A fitted model's guesses for materials that may not exist:

crystal, symmetry, method, estimated band gap [eV]
Al5Sb3Te3, "Pmm2, no. 25", ML-hybrid DFT (HSE06), 1.5
Ca2HgSbP, "Cmc2_1, no. 36", ML-hybrid DFT (HSE06), 0.5